| compound | symmetry | system | method | remark | (+/0) thermodynamic transition level above the valence band edge [eV] |
|---|---|---|---|---|---|
| orthorhombic strontium fluoride | No. 62 | Li atom occupying a Sr lattice site | ML-HSE06 | further charges may be stable | 0.49 |